{"compound": "crystalline Al3TiN4 on top of a-HfO2", "method": "ML-r2SCAN meta-GGA", "remark": "a learned potential made the glass; this method failed a lab check", "effective work function [eV]": 3.51}
{"compound": "InTl on amorphous ZrO2", "method": "ML-r2SCAN meta-GGA", "remark": "a learned potential made the glass; this method failed a lab check", "effective work function [eV]": 3.92}
{"compound": "Tc3Lu on amorphous ZrO2", "method": "ML-r2SCAN meta-GGA", "remark": "a learned potential made the glass; this method failed a lab check", "effective work function [eV]": 3.76}
{"compound": "Pt3Ni on top of a-ZrO2", "method": "ML-r2SCAN meta-GGA", "remark": "a learned potential made the glass; this method failed a lab check", "effective work function [eV]": 4.99}
{"compound": "MgPt on top of a-Al2O3", "method": "ML-r2SCAN meta-GGA", "remark": "a learned potential made the glass; this method failed a lab check", "effective work function [eV]": 3.81}
{"compound": "crystalline TiZrC2 on top of a-HfO2, with 7 interfacial O atoms per nm²", "method": "ML-r2SCAN meta-GGA", "remark": "a learned potential made the glass; this method failed a lab check", "effective work function [eV]": 3.75}
{"compound": "crystalline Sc3Cu on top of a-ZrO2", "method": "ML-r2SCAN meta-GGA", "remark": "a learned potential made the glass; this method failed a lab check", "effective work function [eV]": 3.51}
{"compound": "crystalline HfTi on top of a-HfSiO4, with 7 interfacial O atoms per nm²", "method": "ML-r2SCAN meta-GGA", "remark": "a learned potential made the glass; this method failed a lab check", "effective work function [eV]": 3.89}
{"compound": "MoRh on amorphous HfO2 with 2 O/nm² between them", "method": "ML-r2SCAN meta-GGA", "remark": "a learned potential made the glass; this method failed a lab check", "effective work function [eV]": 4.42}
{"compound": "Ag3Zr on top of a-SiO2", "method": "ML-r2SCAN meta-GGA", "remark": "a learned potential made the glass; this method failed a lab check", "effective work function [eV]": 3.89}
{"compound": "Au3Ti on top of a-Al2O3, with 2 interfacial O atoms per nm²", "method": "ML-r2SCAN meta-GGA", "remark": "a learned potential made the glass; this method failed a lab check", "effective work function [eV]": 4.67}
{"compound": "crystalline MoV on amorphous Al2O3", "method": "ML-r2SCAN meta-GGA", "remark": "a learned potential made the glass; this method failed a lab check", "effective work function [eV]": 4.14}